Rough figures, taken from calculations and perturbed at random

polar orthorhombic HfO2, F_O substitutional defect paired with a single Sc atom replacing Hf at nearest-neighbour distance | approximate HSE06 | +1/0 charge-state transition energy above the VBM: 0.38 eV